At the ML-HSE06 level, a Se-site vacancy in monoclinic Cu8O24Se7Ti (space group Cm) (remark: further charges may be stable) shows a (+/0) thermodynamic transition level above the valence band edge of 1.0 eV.
According to ML-r²SCAN+rVV10, the (021) surface of CsKAgSeBr (space group Cmc21) has a specific surface energy of 0.3 J m⁻².
According to ML-HSE06, a Li atom occupying a Cd lattice site in tetragonal Ag2CdSiTe4 (space group I-42m) (remark: further charges may be stable) has an acceptor ionization energy (0/-) of 0.1 eV.
According to ML-r2SCAN, tetragonal Au3Mg2Sc (space group P4/mmm) has a plasma energy ħω_p of 6.5 eV.